Values estimated by a neural network for possibly hypothetical materials (not calculations)

- amorphous Pt62Zr31Ca7 oxide: ML-r2SCAN+rVV10 (remark: a learned potential made the glass) avg. bond length 2.124 Å
- a-Ge26Sb14Te60: ML-r2SCAN+rVV10 (remark: a learned potential made the glass) avg. bond length 2.780 Å
- amorphous In62Ag18Nb15Mg5 oxide: ML-r2SCAN+rVV10 (remark: a learned potential made the glass) avg. bond length 2.183 Å
- amorphous As48Ga26In17Al9 oxide: ML-r2SCAN+rVV10 (remark: a learned potential made the glass) avg. bond length 1.890 Å
- a-B42Co40Ni18: ML-r2SCAN (remark: a learned potential made the glass) avg. bond length 2.274 Å
- a-Ga19In6Si75: ML-r2SCAN+rVV10 (remark: a learned potential made the glass) avg. bond length 2.496 Å
- a-Nb24Se62Te14: ML-r2SCAN+rVV10 (remark: a learned potential made the glass) avg. bond length 2.493 Å
- a-Ga0.33In0.27Zn0.22Sn0.18O1.48: ML-r2SCAN+rVV10 (remark: a learned potential made the glass) avg. bond length 2.028 Å
- a-Al0.69Mg0.24Si0.07O1.415: ML-r2SCAN+rVV10 (remark: a learned potential made the glass) avg. bond length 1.845 Å
- a-Te87W13: ML-r2SCAN+rVV10 (remark: a learned potential made the glass) avg. bond length 2.761 Å
- amorphous Sb25S49Te26: ML-r2SCAN+rVV10 (remark: a learned potential made the glass) avg. bond length 2.549 Å
- a-B0.47Si0.3Mg0.16Al0.07O1.57: ML-r2SCAN+rVV10 (remark: a learned potential made the glass) avg. bond length 1.618 Å
- a-Zn0.68In0.28W0.04O1.22: ML-r2SCAN+rVV10 (remark: a learned potential made the glass) avg. bond length 2.040 Å
- a-Ge16S11Sb12Se61: ML-r2SCAN+rVV10 (remark: a learned potential made the glass) avg. bond length 2.431 Å
- a-Zn0.67W0.24In0.09O1.525: ML-r2SCAN+rVV10 (remark: a learned potential made the glass) avg. bond length 1.965 Å
- amorphous Al69Si18B7Cu6 oxide: ML-r2SCAN+rVV10 (remark: a learned potential made the glass) avg. bond length 1.767 Å
- a-B–N–H (67 at.% B, 7 at.% N and 26 at.% H, density 1.746 g/cm³): ML-r2SCAN+rVV10 (remark: a learned potential made the glass) avg. bond length 1.753 Å
- a-Zn0.86Al0.08Sn0.06O1.1: ML-r2SCAN+rVV10 (remark: a learned potential made the glass) avg. bond length 1.973 Å
- a-Sn0.42In0.29Al0.2Zn0.09O1.665: ML-r2SCAN+rVV10 (remark: a learned potential made the glass) avg. bond length 2.046 Å
- a-Zn0.51In0.37Sn0.12O1.305: ML-r2SCAN+rVV10 (remark: a learned potential made the glass) avg. bond length 2.072 Å
- amorphous Ti73Ta27 oxide: ML-r2SCAN+rVV10 (remark: a learned potential made the glass) avg. bond length 1.945 Å
- a-Hf0.74Si0.16Al0.1O1.95: ML-r2SCAN+rVV10 (remark: a learned potential made the glass) avg. bond length 2.028 Å
- a-P0.51Zr0.22Sn0.16Nb0.11O2.31: ML-r2SCAN+rVV10 (remark: a learned potential made the glass) avg. bond length 1.857 Å
- amorphous B14Fe48Ta22Y16 alloy: ML-r2SCAN (remark: a learned potential made the glass) avg. bond length 2.755 Å
- a-Ti0.51Ba0.39B0.1O1.56: ML-r2SCAN+rVV10 (remark: a learned potential made the glass) avg. bond length 2.345 Å
- a-Ge11S30Sc59: ML-r2SCAN+rVV10 (remark: a learned potential made the glass) avg. bond length 2.852 Å
- a-Al0.55Hf0.34Ta0.11O1.78: ML-r2SCAN+rVV10 (remark: a learned potential made the glass) avg. bond length 1.950 Å
- amorphous B32Co58Ta10 alloy: ML-r2SCAN (remark: a learned potential made the glass) avg. bond length 2.386 Å
- a-Ta0.78Al0.22O2.28: ML-r2SCAN+rVV10 (remark: a learned potential made the glass) avg. bond length 1.923 Å
- amorphous Al86Sn10Ag4 oxide: ML-r2SCAN+rVV10 (remark: a learned potential made the glass) avg. bond length 1.872 Å
- amorphous Si67Sr18B15 oxynitride with 70% N: ML-r2SCAN+rVV10 (remark: a learned potential made the glass) avg. bond length 1.968 Å
- a-Si0.88Sr0.12O1.88: ML-r2SCAN+rVV10 (remark: a learned potential made the glass) avg. bond length 1.796 Å